Rough figures, taken from calculations and perturbed at random.

The approximate dielectric-dependent hybrid with spin–orbit coupling value of the conduction-band offset (Sr0.5Ca0.5Zr0.5Hf0.5O3 minus SrZrO3) for SrZrO3/Sr0.5Ca0.5Zr0.5Hf0.5O3, coherently strained to (001)-oriented SrZrO3 (remark: this method failed a lab check: barrier for electrons) is 0.6 eV.
Density functional theory with approximate HSE06 with spin–orbit coupling puts the conduction-band offset (GaAs minus AlP0.4375Sb0.5625) for AlPSb (56.25% Sb)/GaAs, coherently strained to (001)-oriented GaAs at about -0.03 eV.
What does approximate HSE06 with spin–orbit coupling give for the conduction-band offset (Al0.375Ga0.625As0.0625Sb0.9375 minus In0.0625Al0.75Ga0.1875Sb) of In0.0625Al0.75Ga0.1875Sb/Al0.375Ga0.625As0.0625Sb0.9375, coherently strained to (001)-oriented InAs? -0.13 eV.
Approximate HSE06 with spin–orbit coupling | HgCdTe (37.5% Hg)/Cd0.875Mg0.125Se0.25Te0.75, coherently strained to (001)-oriented CdTe | conduction-band offset (Cd0.875Mg0.125Se0.25Te0.75 minus Hg0.375Cd0.625Te) | about 0.21 eV
Using approximate HSE06 with spin–orbit coupling, we find that the conduction-band offset (InP minus InAs0.3125P0.6875) for InAsP (68.75% P)/InP, coherently strained to (001)-oriented InAs0.3125P0.6875 is about 0.2 eV.
Result for β-(Al0.625Ga0.375)2O3/β-AlGaO3, coherently strained to (010)-oriented β-Al1.25Ga0.75O3, approximate dielectric-dependent hybrid with spin–orbit coupling level, conduction-band offset (β-AlGaO3 minus β-Al1.25Ga0.75O3): about 0.01 eV.
For NaNbO3/Ca0.5Pb0.5SnO3 on SrTiO3(001) (remark: this method failed a lab check: barrier for electrons), the conduction-band offset (Ca0.5Pb0.5SnO3 minus NaNbO3) expected from approximate dielectric-dependent hybrid with spin–orbit coupling is about 1.0 eV.
What does approximate HSE06 with spin–orbit coupling give for the conduction-band offset (In0.125Al0.875Sb minus GaAs0.25Sb0.75) of GaAs0.25Sb0.75/In0.125Al0.875Sb on InAs(110)? about 0.29 eV.
Entry for GaAs/In0.4375Al0.125Ga0.4375P on GaAs(001): approximate HSE06 with spin–orbit coupling conduction-band offset (In0.4375Al0.125Ga0.4375P minus GaAs) = about 0.1 eV.
Density functional theory with approximate dielectric-dependent hybrid with spin–orbit coupling puts the conduction-band offset (β-Ga2O3 minus β-Al1.25Ga0.75O3) for β-Al1.25Ga0.75O3/β-Ga2O3 on β-Al1.5In0.25Ga0.25O3(001) at -1.3 eV.
Note on β-Al1.25In0.5Ga0.25O3/β-Al0.5In0.25Ga1.25O3, coherently strained to (−201)-oriented β-Ga2O3: conduction-band offset (β-Al0.5In0.25Ga1.25O3 minus β-Al1.25In0.5Ga0.25O3) with approximate dielectric-dependent hybrid with spin–orbit coupling is about -0.36 eV.
For a system consisting of InAs/AlPSb (87.5% Sb), coherently strained to (110)-oriented InAs, the approximate HSE06 with spin–orbit coupling conduction-band offset (AlP0.125Sb0.875 minus InAs) is 1.23 eV.
Going by approximate HSE06 with spin–orbit coupling, the conduction-band offset (AlSb minus Al0.25Ga0.75Sb) for AlGaSb (25% Al)/AlSb, coherently strained to (001)-oriented GaSb should be about 0.1 eV.
Our approximate HSE06 with spin–orbit coupling estimate of the conduction-band offset (In0.4375Al0.5625P minus AlAs0.6875P0.3125) for AlAsP (31.25% P)/InAlP (43.75% In), coherently strained to (110)-oriented GaAs is -0.06 eV.
